Estimates from a network trained on simulations (not first-principles results)

When monoclinic Ni3V5Na3O17 (C2/m) (absolute temperature 300 K) is calculated with ML-r²SCAN+U, the heat-capacity-weighted anharmonic linewidth-to-frequency ratio in percent is 3.99.
We ran ML-r2SCAN on orthorhombic K2Pd5 (Ibam) and found that its lowest of the three principal unscreened plasma energies is 1.80 eV.
When monoclinic InSbS (Cm) is calculated with ML-r²SCAN and r²SCAN+rVV10, the optical index n is 3.16.
We ran ML-r2SCAN on SiPoO4 (I41/amd) and found that its Fröhlich coupling constant α for electrons is 3.8.